# Learned estimates of DFT results for possibly hypothetical materials (not simulated directly)

two-layer ThPdBr5 slab | ML-r2SCAN+rVV10 (remark: this method failed a lab check) | W_sep 0.22 J/m^2
two-layer Ta3SeI7 slab | ML-r2SCAN+rVV10 (remark: this method failed a lab check) | W_sep 0.26 J/m^2
bilayer ThTe3 | ML-r2SCAN+rVV10 (remark: this method failed a lab check) | W_sep 0.29 J/m^2
bilayer AuLiCl4 | ML-r2SCAN+rVV10 (remark: this method failed a lab check) | W_sep 0.21 J/m^2
two-layer LuOI slab | ML-r2SCAN+rVV10 (remark: this method failed a lab check) | W_sep 0.26 J/m^2
two-layer Sb2Se2S slab | ML-r2SCAN+rVV10 (remark: this method failed a lab check) | W_sep 0.30 J/m^2
bilayer CuCN2H3 | ML-r2SCAN+rVV10 (remark: this method failed a lab check) | W_sep 0.35 J/m^2
bilayer Sr2Al2Se5 | ML-r2SCAN+rVV10 (remark: this method failed a lab check) | W_sep 0.27 J/m^2
bilayer AcOBr | ML-r2SCAN+rVV10 (remark: this method failed a lab check) | W_sep 0.35 J/m^2
bilayer Sc2PGe2 | ML-r2SCAN+rVV10 (remark: this method failed a lab check) | W_sep 0.39 J/m^2
two-layer PdTe slab | ML-r2SCAN+rVV10 (remark: this method failed a lab check) | W_sep 0.76 J/m^2
two-layer Nb3TeI7 slab | ML-r2SCAN+rVV10 (remark: this method failed a lab check) | W_sep 0.26 J/m^2
two-layer SBr4 slab | ML-r2SCAN+rVV10 (remark: this method failed a lab check) | W_sep 0.21 J/m^2
two-layer VOF3 slab | ML-r2SCAN+rVV10 (remark: this method failed a lab check) | W_sep 0.23 J/m^2
bilayer 1T-AuS2 | ML-r2SCAN+rVV10 (remark: this method failed a lab check) | W_sep 0.32 J/m^2
two-layer BiWS4 slab | ML-r2SCAN+rVV10 (remark: this method failed a lab check) | W_sep 0.32 J/m^2